Approximate values: calculated results with some random noise added.

Based on approximate HSE, the binding energy (positive if they attract) (between neutral defects) for a missing Sc atom complexed with a missing O atom in cubic scandium sesquioxide is estimated at about 6.87 eV.
Checked the approximate r2SCAN+rVV10 with HSE06 band edges electron barrier from the lower sheet into the upper for a vertical BiClTe/GaSe heterostructure of monolayers and got about -0.81 eV.
For Ta substituting for Hf complexed with Ca substituting for Hf in monoclinic hafnium(IV) oxide (P2₁/c, no. 14), approximate HSE gives the transition level above valence band (-2/-3) as 5.7 eV.
In this work, the migration barrier (in all three dimensions) for In migration by the interstitial mechanism in Y3Al5O12 (Ia-3d, garnet, charge +3) at the approximate HSE level is about 1.59 eV.
The predicted binding energy (positive if they attract) (between neutral defects) for Ga on Zn's site next to a vacancy of O in InGaZnO4 (P2/m, an ordered alloy), using approximate HSE, is -0.65 eV.
According to approximate HSE, the binding energy (positive if they attract) (between neutral defects) for Zn substituting for Cu complexed with Mg substituting for Cu in red copper oxide (Cu₂O) (Pn3̄m, no. 224) (remark: the host may rearrange around Mg_Cu–Zn_Cu(0)) equals 1.41 eV.
